Neither calculated nor measured, every value below is a machine-learned model's estimate of what the named method would find. Some random noise has been added.

The relaxed work of separation (impurity left on the energetically preferred surface) obtained with estimated r²SCAN+rVV10 for the nickel(111)/tungsten trioxide (010) stack with nitrogen at a dose of 7.2e14 cm^-2 between the layers (remark: this method failed a lab check: a work of adhesion's change between two substrates) is 0.48 J/m^2.
The short answer is that the estimated r²SCAN+rVV10 relaxed interfacial work of separation for a layer of indium(101) on a substrate of magnesium diboride (10-11) with an amount of chlorine equivalent to 0.86 ML sandwiched between them (remark: this method has passed no lab check, and failed one on pairs that react) is 0.5 J/m^2.
Our estimated r²SCAN estimate of the interfacial work of separation for a layer of tungsten(110) on a substrate of molybdenum disilicide (101) with chlorine at an areal density of 4.9 nm^-2 sandwiched between them (remark: not checked against measurements) is 1.1 J/m^2.
Entry for rhodium(111)/lanthanum phosphate (010) with 4.6 atoms/nm² of fluorine between film and substrate (remark: not checked against measurements): estimated r²SCAN relaxed adhesion energy (work per area to split the interface, minimized over which surface keeps the impurity) = 0.7 J/m^2.
[estimated r²SCAN] The film-substrate work of separation (including relaxation, with the impurity remaining on the surface where it is more stable) for zirconium(0001) on Ti-terminated titanium diboride (0001) with an amount of silicon equivalent to 1.00 ML between them (remark: not checked against measurements) is 4.7 J/m^2.
Estimated work of separation for the interface between gold(001) and titanium nitride (001) containing 0.80 ML of boron (remark: not checked against measurements) (estimated r²SCAN): 1.1 J/m^2.
For the film-substrate work of separation (including relaxation, with the impurity remaining on the surface where it is more stable) of tin(100) bonded to lithium niobate (11-20) with 4.1 sulfur atoms per square nanometre in between (remark: not checked against measurements), estimated r²SCAN yields 0.42 J/m^2.
For reference, the estimated r²SCAN+rVV10 separation energy per unit area (after relaxation, impurity kept on the side that minimizes the energy) for the tin(100)/barium oxide (001) interface with fluorine impurities at 9.9e14 cm⁻² (remark: this method failed a lab check: a work of adhesion's change between two substrates) is 1.38 J/m^2.
The estimated r²SCAN value of the work of separation for an overlayer of bismuth(0001) on Ti-terminated Ti2AlN(0001) with 4.1e14 hydrogen atoms per square centimetre at the buried interface (remark: not checked against measurements) is about 1.4 J/m^2.
This section concerns a film of nickel(111) on lanthanum oxybromide (001) with 5.8 atoms/nm² of chlorine at the interface (remark: this method failed a lab check: a work of adhesion's change between two substrates), whose relaxed work of separation in estimated r²SCAN+rVV10 is about 0.5 J/m^2.
If estimated r²SCAN is used for the copper(111)/boron oxide (01-11) junction incorporating 9.0 boron atoms per square nanometre (remark: not checked against measurements), the resulting work of separation is about 0.0 J/m^2.
We consider iridium(111) on tantalum hemicarbide (0001) with an amount of phosphorus equivalent to 0.11 ML trapped beneath the film (remark: this method has passed no lab check, and failed one on pairs that react), for which the estimated r²SCAN+rVV10 work of adhesion (energy per area to part the interface into relaxed surfaces, leaving the impurity where the energy is lower) is 5.4 J/m^2.
With estimated r²SCAN+rVV10, the relaxed separation work for titanium aluminide (101) in contact with lanthanum oxyorthosilicate (-101) across an interface containing 1.2e15 atoms/cm² of boron (remark: this method failed a lab check: a work of adhesion's change between two substrates) is 1.07 J/m^2.
The relaxed work of separation (cost per unit area of detaching the film, with the impurity on the more favourable face) for tantalum(110) deposited over nitrogen at 10.5 atoms per nm² on zirconium nitride (001) (remark: not checked against measurements), according to estimated r²SCAN, is about 1.9 J/m^2.
Based on estimated r²SCAN, the work of separation after relaxation for a layer of antimony(0001) on a substrate of Si-terminated cobalt monosilicide (111) with an amount of sulfur equivalent to 1.11 ML sandwiched between them (remark: not checked against measurements) is estimated at 0.1 J/m^2.
The short answer is that the estimated r²SCAN+rVV10 relaxed adhesion energy (work per area to split the interface, minimized over which surface keeps the impurity) for a layer of zinc(0001) on a substrate of C-terminated tungsten carbide (0001) with carbon impurities at 5.9e14 cm⁻² sandwiched between them (remark: this method has passed no lab check, and failed one on pairs that react) is 1.4 J/m^2.
We report the estimated r²SCAN+rVV10 relaxed separation energy per unit area for tungsten(110)/WC-terminated ditungsten carbide (110) with 11.3 silicon atoms per square nanometre between film and substrate (remark: this method has passed no lab check, and failed one on pairs that react) as about 3.80 J/m^2.
The estimated r²SCAN+rVV10 value of the film-substrate work of separation (including relaxation, with the impurity remaining on the surface where it is more stable) for tungsten disilicide (001) coated with cobalt(0001), with carbon at 8.1 atoms per nm² at the boundary (remark: this method has passed no lab check, and failed one on pairs that react) is about 3.1 J/m^2.
